Estimates from a network trained on simulations for known or invented materials (not simulated directly).

Task: estimate the ML-r2SCAN result for triclinic Sc3CuO6 (P-1, #2).
Answer: electron effective mass 2.66 electron masses

Q: What does ML-r2SCAN+rVV10 give for C14H14N2O2S (P-1)?
A: The electron effective mass is 6.4 electron masses.

Task: estimate the ML-r2SCAN+rVV10 result for triclinic Ba9H24Br2N2O (P1, #1).
Answer: electron effective mass 1.44 electron masses

Q: What does ML-r2SCAN+rVV10 give for tetragonal Rb2MgI2Cl2 (I4/mmm, #139)?
A: The electron effective mass is 0.38 electron masses.

Q: What does ML-r2SCAN+rVV10 give for K12PdTi11S30 (P1)?
A: The electron effective mass is 4.8 electron masses.

Q: What does ML-r2SCAN+rVV10 give for monoclinic C12H22ClNO4 (P21, #4)?
A: The electron effective mass is 8.7 electron masses.

Task: estimate the ML-r2SCAN+rVV10 result for triclinic Ba2TiNb2WO12 (P1, #1).
Answer: electron effective mass 2.63 electron masses

Task: estimate the ML-r2SCAN result for trigonal Na2SrTiO4 (P3121, #152).
Answer: electron effective mass 0.57 electron masses